To the reader: each result here is what a machine-learned model estimates the named functional would give, not a calculation or measurement. Some random noise has been added.

Our ML-estimated HSE06 estimate of the pair stabilization energy (energy saved by combining two neutral defects into a neutral complex) for Sn on the Si sublattice as a nearest neighbour of a single Na interstitial in silicon is 0.3 eV.
[ML-estimated HSE06] The defect binding energy (pair and separate parts all uncharged, positive means bound) for one Be atom in place of a host Si atom and the Mn interstitial on neighbouring sites in SiGe, ordered as zinc blende (the real alloy is random) is about 2.3 eV.
Density functional theory with ML-estimated HSE06 puts the cumulative binding energy for the dopant-decorated vacancy SN3V in Si (Fd-3m) (remark: all defects neutral) at 10.4 eV.
Note on a vacancy with two Ge and one B on neighbouring lattice sites in silicon: vacancy-dopant cluster binding energy (amount by which the neutral cluster lies below all its isolated neutral parts) with ML-estimated HSE06 is about 1.7 eV.
If you need the stepwise interstitial binding energy for a vacancy whose nearest neighbours include one C in germanium with one W atom in an interstitial position attached (remark: all defects neutral), ML-estimated HSE06 gives about 4.91 eV.
